Properties predicted by machine learning for real and hypothetical materials (not calculations)

When CaZn15Si8O32 [C2/c] (at 300 K) is calculated with ML-r2SCAN, the phonon thermal conductivity of the isotopically pure crystal is 4.0 W/(m·K). When amorphous silicon aluminum yttrium oxynitride (Al/(Si+Al+Y) = 0.25, Y/(Si+Al+Y) = 0.25, N/(N+O) = 0.09) is calculated with ML-r2SCAN+rVV10 (remark: a learned potential made the glass), the Young's modulus E is 103 GPa. We ran ML-r2SCAN with HSE06 band edges on the interface between Ti3Cu4 and 6H-SiC(000-1) (remark: this method failed a lab check) and found that its n-type Schottky barrier height is 0.88 eV. We ran ML-r2SCAN with HSE06's shift on amorphous Sb0.15B0.19Te0.66 (remark: a learned potential made the glass; this method failed a lab check) and found that its estimated optical band gap (Tauc) is 0.85 eV.